Estimates, from a fitted model

# ML-estimated highest phonon frequency [cm⁻¹]; ML-estimated melting temperature [kelvin]
Mg11Zr2N10: 690, 2031
CuH4Pb2Br2O4: 3100, 756
SrInGaSe4: 280, 1263
cubic Zn0.94Cd0.06 [Fm-3m, cubic]: 190, 682
Mg0.4704Zn0.0196Fe0.483Ti0.027O: 610, 1920
LiLaGeO4: 780, 1620
Na2ZnO2: 570, 1231
Ge0.8Sn0.2: 280, 814
CsBrF4: 550, 438
RbPt2O3: 660, 1370
Ca3Cr3AsO10: 790, 1993
TaAg3Se4: 260, 1063
Sr0.95Ba0.05FeO2.93: 550, 1711
Sr2AuSi3: 400, 1539
Li4Ge23: 350, 726
Er2Pb2S7: 370, 1350